Machine-learning estimates, not calculations

1. zinc-blende ZnTe, substitutional Mg on the Zn sublattice diffusing with a Zn vacancy, q = -2: ML-r2SCAN long-range migration barrier 1.3 eV
2. SiC (space group P63mc), vacancy-mediated sulfur diffusion, 4H, on C's site, paired with a vacancy of C, charge 0: ML-r2SCAN rate-limiting migration barrier 3.47 eV
3. HfO2, Fe interstitial carrying total charge 0, polar orthorhombic: surrogate HSE06 migration energy 1.58 eV
4. zinc-blende ZnSe, Cr(i) [0]: surrogate r2SCAN migration barrier 0.67 eV
5. Al2O3 (space group R-3c), C migration by the interstitial mechanism, corundum, charge 0: estimated r2SCAN migration energy 2.7 eV
6. TiO2 (space group P42/mnm), Te migration by the vacancy mechanism, rutile, on O's site, paired with a vacancy of O, charge +2: ML-predicted r2SCAN migration enthalpy 2.15 eV
7. ZrO2, substitutional Be on the Zr sublattice diffusing with a Zr vacancy in charge state -6, monoclinic: surrogate HSE06 rate-limiting migration barrier 1.91 eV
8. CdTe, F_Te-V_Te pair, q = +1, zinc-blende: ML-predicted r2SCAN migration enthalpy 1.87 eV
9. Si (space group Fd-3m), Nb interstitial in charge state 0, diamond-cubic: surrogate r2SCAN migration barrier 2.29 eV
10. ZnO, Si in interstitial configuration [+2], wurtzite: ML-predicted r2SCAN migration enthalpy 1 eV
11. CaF2 (space group Fm-3m), migration of interstitial K, fluorite-type, charge +1: estimated r2SCAN energy barrier for diffusion (excluding formation) 2.22 eV
12. bixbyite In2O3, interstitial Ge atom [+2]: ML-r2SCAN migration enthalpy 1.27 eV